Estimates, from a fitted model

# ML-estimated band gap [electron-volts]; ML-estimated volume per atom [Å³]; ML-estimated characteristic Debye temperature [K]; ML-estimated bulk modulus [GPa]
GaNi$_{0.05}$N$_{0.95}$, 2.88, 11.6, 601, 189
Bi$_2$O$_4$Zn, 2.55, 15.5, 243, 57
BaF$_6$Rh, 2.30, 14.3, 273, 44.9
F, 6.13, 15.2, 157, 4.01
Cr0.6Nb0.4Cu3Se4, 1.06, 21, 227, 49.3
AgAs$_2$BiS$_6$, 1.41, 22, 205, 32.7
Sr$_3$P$_2$S$_{7.75}$Se$_{0.25}$, 3.05, 24, 271, 39.0
As2FeCs3S8, 1.66, 30, 169, 16.5